Output of a DFT surrogate (not first-principles results).

[ML-r2SCAN+U] CuMg5O6 (space group C2/m, monoclinic), at 300 K: isotopically pure lattice thermal conductivity = 15.5 W/(m·K)
[ML-r2SCAN+rVV10] Li2CdTiTe4 (space group I-42m, tetragonal), temperature: 300: average LTC at 300 K excluding isotope scattering, from r2SCAN Boltzmann transport calculations = 2.19 W/(m·K)
[ML-r2SCAN] NaLiV2O6 (space group C2, monoclinic), temperature: 300: average LTC at 300 K excluding isotope scattering, from r2SCAN Boltzmann transport calculations = 1.64 W/(m·K)
[ML-r2SCAN+U] Sr2CoNpO6 (space group P2_1/c, monoclinic), at 300 K: isotopically pure lattice thermal conductivity = 2.88 W/(m·K)
[ML-r2SCAN] Cu2MnF6 (space group Pnnm, orthorhombic), at 300 K: isotopically pure lattice thermal conductivity = 2.57 W/(m·K)
[ML-r2SCAN] Na2Mg(SeO4)2·2H2O (space group P-1, triclinic), at 300 K: isotopically pure lattice thermal conductivity = 1.89 W/(m·K)
[ML-r2SCAN] YZnAsO (space group R-3m, rhombohedral), at 300 K: isotopically pure lattice thermal conductivity = 5.7 W/(m·K)
[ML-r2SCAN] Dy3YZr2O10 (space group I2_12_12_1, orthorhombic), temperature: 300: average LTC at 300 K excluding isotope scattering, from r2SCAN Boltzmann transport calculations = 5.8 W/(m·K)
[ML-r2SCAN+U] MnScCrO4 (space group Cm, monoclinic), at 300 K: isotopically pure lattice thermal conductivity = 12.8 W/(m·K)
[ML-r2SCAN+rVV10] PaNbTl2SBr9 (space group P2/m, monoclinic): average LTC at 300 K excluding isotope scattering, from r2SCAN Boltzmann transport calculations = 0.313 W/(m·K)
[ML-r2SCAN] Ca2HfO4 (space group Pmc2_1, orthorhombic): average LTC at 300 K excluding isotope scattering, from r2SCAN Boltzmann transport calculations = 4.2 W/(m·K)
[ML-r2SCAN+U] Li2ZnFe2CoF12 (space group P-31c, trigonal), at 300 K: isotopically pure lattice thermal conductivity = 3.7 W/(m·K)
[ML-r2SCAN] BeSiP2 (space group I-42d): average LTC at 300 K excluding isotope scattering, from r2SCAN Boltzmann transport calculations = 134 W/(m·K)
[ML-r2SCAN] CuTiH6 (space group P-1, triclinic), at 300 K: isotopically pure lattice thermal conductivity = 5.4 W/(m·K)
[ML-r2SCAN] NaBa3TaO6 (space group R-3c, rhombohedral), at 300 K: isotopically pure lattice thermal conductivity = 3.4 W/(m·K)
[ML-r2SCAN+U] BiTa2ScO6 (space group R3, rhombohedral), at 300 K: isotopically pure lattice thermal conductivity = 4.5 W/(m·K)
[ML-r2SCAN] Na4Al2Cr4Ag2O15 (space group P-1, triclinic), at 300 K: isotopically pure lattice thermal conductivity = 2.78 W/(m·K)
[ML-r2SCAN] CuHg2InO4 (space group P-1): average LTC at 300 K excluding isotope scattering, from r2SCAN Boltzmann transport calculations = 7.4 W/(m·K)
[ML-r2SCAN] Cs4RhO5 (space group I4), temperature: 300: average LTC at 300 K excluding isotope scattering, from r2SCAN Boltzmann transport calculations = 0.78 W/(m·K)
[ML-r2SCAN] KEuSiS4 (space group P2_1, monoclinic), temperature: 300: average LTC at 300 K excluding isotope scattering, from r2SCAN Boltzmann transport calculations = 0.78 W/(m·K)
[ML-r2SCAN] Na2Ca(PbO3)2 (space group R-3m), at 300 K: isotopically pure lattice thermal conductivity = 5.1 W/(m·K)
[ML-r2SCAN] CaSiAsP (space group P-1), at 300 K: isotopically pure lattice thermal conductivity = 1.83 W/(m·K)
[ML-r2SCAN] Ag2MgInF7 (space group Imma, orthorhombic), at 300 K: isotopically pure lattice thermal conductivity = 1.04 W/(m·K)
[ML-r2SCAN+rVV10] GeAsSe3 (space group R-3, rhombohedral), at 300 K: isotopically pure lattice thermal conductivity = 1.50 W/(m·K)
[ML-r2SCAN] ZrPuO4 (space group I41/amd), temperature: 300: average LTC at 300 K excluding isotope scattering, from r2SCAN Boltzmann transport calculations = 7.7 W/(m·K)
[ML-r2SCAN+rVV10] Sn6W8Mo3As6Te5Se2S15 (space group P3, trigonal): average LTC at 300 K excluding isotope scattering, from r2SCAN Boltzmann transport calculations = 19.8 W/(m·K)
[ML-r2SCAN+rVV10] K2NaLiHf2Te6 (space group C2/m, monoclinic), at 300 K: isotopically pure lattice thermal conductivity = 1.02 W/(m·K)
[ML-r2SCAN+U] Ag3NiNbO5 (space group P2/c, monoclinic), at 300 K: isotopically pure lattice thermal conductivity = 3.8 W/(m·K)
[ML-r2SCAN] Bi2ScAlSe4 (space group I-4, tetragonal), at 300 K: isotopically pure lattice thermal conductivity = 0.87 W/(m·K)
[ML-r2SCAN] Sr2LaAsO6 (space group P21/c), at 300 K: isotopically pure lattice thermal conductivity = 2.32 W/(m·K)
[ML-r2SCAN] InGa2AlO6 (space group P3_2, trigonal), at 300 K: isotopically pure lattice thermal conductivity = 8.4 W/(m·K)